1. NiSb<sub>2</sub> (010) (Pnnm) deposited on ZnSb<sub>2</sub>O<sub>6</sub> (100) (P4<sub>2</sub>/mnm): ML-r2SCAN+rVV10 with HSE06 band edges (remark: this method failed a lab check) electron barrier -0.3 eV